Estimated by a model fitted to DFT

* orthorhombic CuTe(001) covered by WC-type ZrTe(10-11): ML-r2SCAN+rVV10 work per unit area to separate the interface into two free surfaces 1.26 J/m²
* trigonal Ni2In3(01-11) covered by body-centered tetragonal In(110): ML-r2SCAN+rVV10 work per unit area to separate the interface into two free surfaces 1.61 J/m²
* tetragonal CuGaSe2(110) covered by tetragonal InGaP2(112) [zincblende (110)]: ML-r2SCAN+rVV10 work per unit area to separate the interface into two free surfaces 1.47 J/m²
* monoclinic ZrTe3(001) covered by Heusler Co2FeSi(100): ML-r2SCAN+rVV10 work per unit area to separate the interface into two free surfaces 1.52 J/m²
* rhombohedral Pt3Te4(0001) covered by cubic ScPt(111): ML-r2SCAN+rVV10 work per unit area to separate the interface into two free surfaces 1.6 J/m²
* P4/mbm Mo3B2(201) on P42/mnm V8N(110): ML-r2SCAN+rVV10 work per unit area to separate the interface into two free surfaces 4.91 J/m²
* orthorhombic MgSiN2(100) covered by cubic LaSb(100): ML-r2SCAN+rVV10 (remark: this method failed a lab check: work of separation) work per unit area to separate the interface into two free surfaces 1.1 J/m²
* monoclinic Ag2SiS3(001) covered by cubic NaF(100): ML-r2SCAN+rVV10 work per unit area to separate the interface into two free surfaces 0.31 J/m²
* tetragonal SrO2(001) covered by cubic TaN(100): ML-r2SCAN+rVV10 (remark: this method failed a lab check: work of separation) work per unit area to separate the interface into two free surfaces 2.27 J/m²
* hexagonal WC(10-10) covered by tetragonal Ni2B(110): ML-r2SCAN+rVV10 work per unit area to separate the interface into two free surfaces 4.95 J/m²
* bcc W(110) covered by hexagonal NbN(10-10): ML-r2SCAN+rVV10 work per unit area to separate the interface into two free surfaces 3.73 J/m²
* Fe(110) in contact with WSi2(110): ML-r2SCAN+rVV10 (remark: this method has passed no lab check, and failed one on pairs that react) reversible work per unit area to separate the interface into two free surfaces 4.62 J/m²